Surrogate-model predictions

crystal	theory	remark	interfacial work of separation [J m⁻²]
cubic Nb<sub>3</sub>Pt(110)/hexagonal Pd<sub>2</sub>Si(10-10) stack	ML-r2SCAN+rVV10	-	4.2
rhombohedral RbHoS<sub>2</sub>(0001)/rhombohedral RbSmO<sub>2</sub>(10-14) stack	ML-r2SCAN+rVV10	-	0.4
SiC(110) (F-43m)/monoclinic Cu<sub>2</sub>SnS<sub>3</sub>(010) stack	ML-r2SCAN+rVV10	-	1.8
P4/mbm Hf3Si2(110) on F-43m ZrCoBi(110)	ML-r2SCAN+rVV10	this method failed a lab check: work of separation	3.2
P6222 NbSi2(0001) on R-3m Sb2Te3(0001)	ML-r2SCAN+rVV10	this method failed a lab check: work of separation	1
P42/mnm RuO2(101) on Pm-3m ScAl3(110)	ML-r2SCAN+rVV10	-	3.9
fcc Pb(110)/cubic GaAs(110) stack	ML-r2SCAN+rVV10	this method failed a lab check: work of separation	0.7
cubic SiC<sub>2</sub>N<sub>4</sub>(111)/hexagonal WS<sub>2</sub>(0001) stack	ML-r2SCAN+rVV10	-	0.4
Fm-3m Co2FeAl(100) on F-43m InP(100)	ML-r2SCAN+rVV10	this method failed a lab check: work of separation	3.3
CaO(110)/Nb(110) interface	ML-r2SCAN+rVV10	this method failed a lab check: a work of adhesion's change between two substrates	1.8
monoclinic Te<sub>2</sub>O<sub>5</sub>(10-1)/rhombohedral RhF<sub>3</sub>(01-12) stack	ML-r2SCAN+rVV10	-	1.1
L21 Co<sub>2</sub>FeAl(111)/monoclinic BiSe<sub>2</sub>(10-1) stack	ML-r2SCAN+rVV10	this method failed a lab check: work of separation	2.9
CsCl-type TbZn(100)/tetragonal CuAu(110) stack	ML-r2SCAN+rVV10	-	3.1
B-terminated VB<sub>2</sub>(0001)/Y(0001) interface	ML-r2SCAN+rVV10	this method has passed no lab check, and failed one on pairs that react	4.7
tetragonal Ir<sub>3</sub>Si(101)/marcasite-type NiSb<sub>2</sub>(101) stack	ML-r2SCAN+rVV10	-	2.5
hexagonal Sc<sub>5</sub>Ge<sub>3</sub>(10-10)/orthorhombic Ag<sub>2</sub>SO<sub>4</sub>(011) stack	ML-r2SCAN+rVV10	this method failed a lab check: work of separation	2.6